compound	space group	method	Δn
HgCdTe2	No. 26	ML-r2SCAN and r2SCAN+rVV10	0.043
MgHgGe2As4	No. 82	ML-r2SCANh, of the electrons alone, at long wavelengths	0.056
TlCuZn14S16	No. 115	ML-HSE06	0.021
BaAsCuSeS2	No. 63	ML-r2SCAN	0.669
CaMnV2O8	No. 12	ML-HSE06	0.191
InTi3N5	No. 2	ML-HSE06	0.359
CrOI	No. 59	ML-HSE06	0.421
Mg5Nb4V12SnO47	No. 9	ML-HSE06	0.066
LiDyO2	No. 141	ML-HSE06, of the electrons alone, at long wavelengths	0.022
Fe4NiGeO9	No. 7	ML-HSE06	0.077
Cs2As3	No. 69	ML-r2SCAN and r2SCAN+rVV10	0.505
La2Zn3Cr3Cd2Ga5O20	No. 14	ML-HSE06	0.034